Every entry in this file is a machine-learned estimate of what the listed functional would return, not a calculated or measured result. Some random noise has been added.

Property: interface segregation energy; system: Sn substituting for Si at the interface that Si(001) forms with Pd5B2 (remark: an idealized interface); estimated r2SCAN value: -0.9 eV.
This section concerns a layer of Ag(111) on a substrate of Ti-ended Mn5Si3-type Ti5Si3(0001) with 4.2 P atoms per square nanometre sandwiched between them (remark: this method has passed no lab check, and failed one on pairs that react), whose relaxed work of adhesion in estimated r2SCAN+rVV10 is 1.7 J/m².
Note that the estimated r2SCAN interfacial segregation energy (energy at the preferred interface site, taking the semiconductor interior as zero) for one Au atom in an interstitial position at the interface of PdSn3 on Si(110) (remark: an idealized interface) is -2.7 eV.
With the estimated r2SCAN functional, the dopant segregation energy (positive if the dopant prefers the semiconductor interior to every interface site) for Mg on a host lattice site placed at the NbSi2-on-Ge(110) interface (remark: an idealized interface) works out to -1.4 eV.
If you need the dopant segregation energy (best interface site relative to the semiconductor interior, negative if the interface is preferred) for the Rh2Ge/SiGe(001) heterointerface hosting the S-on-Si substitution (remark: an idealized interface), estimated r2SCAN gives about -2.2 eV.
Note that the estimated r2SCAN dopant segregation energy (positive if the dopant prefers the semiconductor interior to every interface site) for the Zr_i defect at the CuTe/Si(001) interface (remark: an idealized interface) is -3.1 eV.
Checked the estimated HSE06 neutral-pair binding energy for substitutional F on the O site directly beside a single Y atom replacing Ti in SrTiO3 (I4/mcm) and got about 3.46 eV.
Estimated HSE06 | Pt on the Ge sublattice and Co at a site normally held by Ge in adjacent positions in the germanium lattice (remark: all defects neutral) | pairwise binding energy | about 0.1 eV
Note on Cd(0001) bonded to lithium niobate-type LiNbO3(11-20) with Cl at a coverage of 3/4 ML in between (remark: this method failed a lab check: a work of adhesion's change between two substrates): work of separation (relaxed, with the impurity staying on whichever surface gives the lower energy) with estimated r2SCAN+rVV10 is about 0.4 J/m².
